ML-HSE06 gives H24C17SBr2N8 in Cc an estimated energy band gap of 3.3 eV.
ML-HSE06 predicts that K2SiS4 in C2/m has an estimated energy band gap of 3.5 eV.
ML-HSE06 gives Li₂ZnGe₂Se₂O₁₀ in Pna2₁, #33 an estimated energy band gap of 5.5 eV.
ML-HSE06 gives Eu₃O₄F in C2/c, #15 an estimated energy band gap of 3.2 eV.
ML-HSE06 gives Ca3ZrTi2C6 in C2/m an estimated energy band gap of 0.0 eV.
ML-HSE06 gives KLaCo₂Ge₂S₆ in P1, #1 an estimated energy band gap of 2.1 eV.
ML-HSE06 gives CaMgSeTe in R3m, #160 an estimated energy band gap of 2.5 eV.
ML-HSE06 predicts that Sr₄N₂Cl₅ in Immm, #71 has an estimated energy band gap of 1.4 eV.
ML-HSE06 predicts that Mn₅Ru₄O₁₅ in Fd-3m, #227 has an estimated energy band gap of 0.0 eV.
ML-DD-RSH-CAM with spin-orbit coupling predicts that cesium hexafluoroantimonate in R-3, #148 has an estimated energy band gap of 11.3 eV.
ML-HSE06 predicts that SnHfS₄ in Cmmm, #65 has an estimated energy band gap of 1.0 eV.
ML-HSEsol predicts that Dy₁₅PO₂₄ in R3, #146 (remark: 4f levels left out) has an estimated energy band gap of 4.1 eV.
ML-HSE06 gives Na₂Ge₂S₅ in Pbcn, #60 an estimated energy band gap of 3.5 eV.
ML-HSE06 gives Rb2SrNi3F13 in C2/m an estimated energy band gap of 2.6 eV.
ML-HSE06 predicts that RbSi2O4(OH) in Pna21 has an estimated energy band gap of 6.7 eV.
ML-HSE06 gives CsSrI3 in Pm-3m an estimated energy band gap of 4.7 eV.
ML-HSE06 predicts that KBaY(BO₃)₂ in R3m, #160 has an estimated energy band gap of 5.6 eV.
ML-HSE06 gives ScTi₄N₅ in Immm, #71 an estimated energy band gap of 0.0 eV.
ML-HSE06 predicts that Sc₁₀S₂N₇ in Fmm2, #42 has an estimated energy band gap of 0.0 eV.
ML-HSE06 gives NaLuTaBO6 in P1 an estimated energy band gap of 5.6 eV.
ML-HSE06 gives CaPt₅Ga₂ in Immm, #71 an estimated energy band gap of 0.0 eV.
ML-evGW0 predicts that Ag₂MgSiSe₃S in Cm, #8 has an estimated energy band gap of 2.3 eV.
ML-DD-r2SCANH with spin-orbit coupling predicts that AlCrS₃ in Cmc2₁, #36 has an estimated energy band gap of 2.6 eV.
ML-HSE06 gives Cs₂KLiCl₄ in P2/m, #10 an estimated energy band gap of 6.2 eV.